ML-r²SCAN predicts that Pt2Pd10La (Fmmm) has a formation energy per atom of -0.28 eV per atom.
ML-r2SCAN+rVV10 predicts that amorphous 66SnO2–34MgO (mol%) (remark: a learned potential made the glass) has a formation energy per atom (E_form) of -2.07 eV per atom.
ML-r2SCAN+rVV10 gives a (100)-oriented surface of ZnSrS2 (Cmc21) a surface energy per unit area of 0.80 J/m^2.
ML-r²SCAN predicts that SnCu7In4Np4S16 (I-4) has a bulk elastic modulus of 69 GPa.
ML-r2SCAN+rVV10 with HSE06 band edges gives bcc W(110) deposited on hexagonal CaAgP(10-10) (remark: this method failed a lab check) an n-type SBH of -0.14 eV.
ML-r²SCAN gives a (101)-oriented surface of BePbSrO4 (P212121) a VBM depth below vacuum of 5.45 eV.
ML-r2SCAN+rVV10 gives AlCs3Sb2 (Ibam) a hole effective mass of 1.13 m_0.
ML-r²SCAN gives beryllium in gold at 550 K a free energy of grain boundary segregation of -0.52 eV.
ML-r²SCAN predicts that Zn2Sr3Ba (Cmcm) has a formation energy per atom of -0.11 eV per atom.
ML-HSE06 predicts that NbCoCd2O6 (Fm-3m) has a formation energy per atom of -1.72 eV per atom.
ML-r²SCAN predicts that a (10-1)-oriented surface of Ti2Zr2N3 (C2/m) has a r2SCAN-calculated sulfur adsorption energy ΔE_S of -3.34 eV.
ML-r²SCAN predicts that Ta3AlN4 (P63/mmc) has a plasma frequency of 1.82 eV.
ML-r²SCAN predicts that amorphous 82.4SiO2–17.6Y2O3 (mol%) (remark: a learned potential made the glass) has a formation energy per atom (ΔEf) of -3.17 eV per atom.
ML-r²SCAN gives trigermanium tetranitride (P21/c) a formation energy per atom of -0.08 eV per atom.
ML-r2SCAN+rVV10 gives a (102)-oriented surface of GaBAs2 (I-42d) a surface energy per unit area of 1.09 J/m^2.
ML-r²SCAN predicts that amorphous Fe58Zr42 oxide (remark: a learned potential made the glass) has a static relative permittivity εr of 19.6.